Estimates for ideal, clean interfaces

We ran ML-r²SCAN+rVV10 on the Ta3B2 (110)/ScNi2 (111) interface and found that its ideal work of separation is 4.75 J/m^2.
When the LaMg (110)/bismuth oxyiodide (001) interface is calculated with ML-r²SCAN+rVV10 (remark: this method failed a lab check: work of separation), the ideal work of separation is 0.67 J/m^2.
When the cesium chloride (110)/strontium nitride bromide (10-14) interface is calculated with ML-r²SCAN+rVV10, the ideal work of separation is 0.43 J/m^2.
We ran ML-r²SCAN+rVV10 on the copper (111)/zinc pyrovanadate (110) interface (remark: this method failed a lab check: work of separation) and found that its ideal work of separation is 0.89 J/m^2.
When the ditantalum silicide (112)/cobalt monoboride (001) interface is calculated with ML-r²SCAN+rVV10, the ideal work of separation is 5.32 J/m^2.
When iridium (001) bonded to TiSi-terminated pentatitanium trisilicide (10−11) is calculated with ML-r²SCAN+rVV10 (remark: this method has passed no lab check, and failed one on pairs that react), the ideal work of separation is 5.64 J/m^2.
When the chromium monoboride (111)/cadmium cyanamide (01-12) interface is calculated with ML-r²SCAN+rVV10 (remark: this method failed a lab check: work of separation), the ideal work of separation is 0.96 J/m^2.
When the Pt3Si (11-1)/thallium fluoride (100) interface is calculated with ML-r²SCAN+rVV10 (remark: this method failed a lab check: work of separation), the ideal work of separation is 0.84 J/m^2.
We ran ML-r²SCAN+rVV10 on Fd-3m La2Zr2O7(110) on Fm-3m CaF2(110) and found that its ideal work of separation is 1.05 J/m^2.
When the PdCoO2 (0001)/hexagonal silicon nitride (10-10) interface is calculated with ML-r²SCAN+rVV10 (remark: this method failed a lab check: work of separation), the ideal work of separation is 3.94 J/m^2.
When the MgPd (110)/TaIr3 (111) interface is calculated with ML-r²SCAN+rVV10, the ideal work of separation is 3.48 J/m^2.
When the YPd3 (111)/nickel tungstate (120) interface is calculated with ML-r²SCAN+rVV10 (remark: this method failed a lab check: work of separation), the ideal work of separation is 1.63 J/m^2.
We ran ML-r²SCAN+rVV10 on the lanthanum fluoride selenide (10-12)/silicon carbide (100) (F-43m) interface and found that its ideal work of separation is 2.18 J/m^2.
We ran ML-r²SCAN+rVV10 on the hexagonal niobium nitride (10-10)/hexagonal silicon nitride (10-10) interface (remark: this method failed a lab check: work of separation) and found that its ideal work of separation is 2.06 J/m^2.
We ran ML-r²SCAN+rVV10 on the hexagonal silicon nitride (10-10)/copper antimony disulfide (001) interface and found that its ideal work of separation is 1.19 J/m^2.
When the beryllium telluride (111)A/copper(I) bromide (111)A interface is calculated with ML-r²SCAN+rVV10, the ideal work of separation is 1.15 J/m^2.
We ran ML-r²SCAN+rVV10 on the chromium (100)/titanium diboride (0001) interface and found that its ideal work of separation is 5.55 J/m^2.
We ran ML-r²SCAN+rVV10 on the indium monotelluride (111)/manganese aluminum (001) interface and found that its ideal work of separation is 1.82 J/m^2.
We ran ML-r²SCAN+rVV10 on I4/mmm In(101) on F-43m GaN(111)A (remark: this method failed a lab check: work of separation) and found that its ideal work of separation is 2.25 J/m^2.
When the Ti3O (0001)/palladium (100) interface is calculated with ML-r²SCAN+rVV10, the ideal work of separation is 5.77 J/m^2.
When CuPd (110) bonded to TaN-terminated ditantalum nitride (11−21) is calculated with ML-r²SCAN+rVV10 (remark: this method has passed no lab check, and failed one on pairs that react), the ideal work of separation is 3.94 J/m^2.
We ran ML-r²SCAN+rVV10 on the ruthenium dioxide (101)/Nb3B4 (001) interface and found that its ideal work of separation is 4.43 J/m^2.
When P2/c GdTaO4(001) on Cm AlGa3N4(010) [wurtzite (11-20)] is calculated with ML-r²SCAN+rVV10, the ideal work of separation is 2.52 J/m^2.
We ran ML-r²SCAN+rVV10 on P42/mnm IrO2(110) on I4/mmm K2UO4(001) (remark: this method failed a lab check: work of separation) and found that its ideal work of separation is 0.83 J/m^2.
When the cesium (100)/potassium magnesium fluoride (100) interface is calculated with ML-r²SCAN+rVV10 (remark: this method failed a lab check: work of separation), the ideal work of separation is 0.22 J/m^2.
When the niobium digermanide (10-10)/rubidium hexachloroplatinate (110) interface is calculated with ML-r²SCAN+rVV10 (remark: this method failed a lab check: work of separation), the ideal work of separation is 1.47 J/m^2.
We ran ML-r²SCAN+rVV10 on Fm-3m Co2FeAl(111) on Pm-3m Ti3AlC(100) and found that its ideal work of separation is 4.04 J/m^2.
We ran ML-r²SCAN+rVV10 on Fm-3m KCl(100) on F-43m TaRuSb(110) and found that its ideal work of separation is 0.52 J/m^2.
When the silver indium oxide (01-12)/lithium fluoride (100) interface is calculated with ML-r²SCAN+rVV10, the ideal work of separation is 0.48 J/m^2.
When Pm-3m ZrRh3(111) on I41/amd ScPO4(110) is calculated with ML-r²SCAN+rVV10 (remark: this method failed a lab check: work of separation), the ideal work of separation is 1.47 J/m^2.
When the Ti3AlN (110)/Pd7Se2 (001) interface is calculated with ML-r²SCAN+rVV10, the ideal work of separation is 4.26 J/m^2.
When the lutetium monosulfide (100)/KErS2 (10-11) interface is calculated with ML-r²SCAN+rVV10 (remark: this method failed a lab check: work of separation), the ideal work of separation is 0.8 J/m^2.